ML-r2SCAN+rVV10 gives La6IrSb2 [P-62m] an average volume per atom of 31.1 Å³/atom.
ML-r²SCAN gives Sc4IrAg3 [R-3m] a resistivity scaling figure of merit ρλ for the best axis of 11.7 ×10⁻¹⁶ Ω m².